{"formula": "non-crystalline W₀.₈₄Zr₀.₁₂P₀.₀₄O₂.₈₆", "xc": "ML-r2SCAN with HSE06's shift", "remark": "a learned potential made the glass; this method failed a lab check", "predicted Tauc optical gap [eV]": 4.03}
{"formula": "PuTl₃K₂O₆", "sg": "C2/m, no. 12", "xc": "ML-HSEsol", "remark": "without LO-TO splitting", "ω_max(Γ) [1/cm]": 634}